Estimates for ideal, clean interfaces

surrogate r²SCAN+rVV10 run on Fd-3m YRh2(111) on Im-3m Ta(111) finished: work of separation = 4.26 J m⁻²
surrogate r²SCAN+rVV10 run on Pm-3m ScF3 (110) on top of Fm-3m GeTe (110) finished: work of separation = 0.38 J m⁻²
surrogate r²SCAN+rVV10 run on Fm-3m Cu (110) on top of I4/mcm Cr5B3 (101) finished: work of separation = 4.11 J m⁻²
surrogate r²SCAN+rVV10 run on Fm-3m BaTe (100) on top of Fm-3m Rb2O (110) finished: work of separation = 0.59 J m⁻²